## MgO11Ti5 in #40
ML-DFT (r2SCAN) results
formation energy: -3.3 eV/atom

## Ag2BeSiS4 in I-42m
ML-hybrid DFT (HSE06) results
formation energy: -0.6 eV/atom

## Al8La5O24SrTh2 in #115
ML-DFT (r2SCAN) results
formation energy: -3.6 eV/atom

## Be2N2OTa in #194
ML-DFT (r2SCAN) results
formation energy: -1.6 eV/atom

## GeIr3Na2Pt3Si3 in #8
ML-DFT (r2SCAN) results
formation energy: -0.6 eV/atom

## Mg5Mo2N5 in #139
ML-DFT (r2SCAN) results
formation energy: -0.8 eV/atom

## Au3Hf4La2Pd in #115
ML-DFT (r2SCAN) results
formation energy: -0.5 eV/atom

## SSc2Sn in #166
ML-r²SCAN+rVV10 results
formation energy: -1.4 eV/atom

## F5InSr in #15
ML-r²SCAN+rVV10 results
formation energy: -3.4 eV/atom

## AlTe3Tl3 in #2
ML-r²SCAN+rVV10 results
formation energy: -0.4 eV/atom

## InN14SeTi22Zn3 in #44
ML-DFT (r2SCAN) results
formation energy: -1.5 eV/atom

## Au4Cu2Pt2VY24 in #6
ML-DFT (r2SCAN) results
formation energy: -0.4 eV/atom